Estimates, from a fitted model

Each compound, then its ML-estimated lattice constant a [nm]
SnAlTe3 [R-3c, rhombohedral] is 0.75
Mo3C9Se22 [P-3, trigonal] is 0.88
LuLiGe [P-62m, hexagonal] is 0.64
AgCr4S8Zn [F-43m] is 1.03
Li9N0.8S3.2 [Pm-3m, cubic] is 0.542
NiClF [P4/nmm, tetragonal] is 0.368
Dy0.02Tm0.98Au [Pm-3m, cubic] is 0.372
YRh3B0.69C0.31 [Pm-3m, cubic] is 0.417
Pd0.05Au0.95 [Fm-3m, cubic] is 0.65
Ca3NCl3 [Pm-3m] is 0.489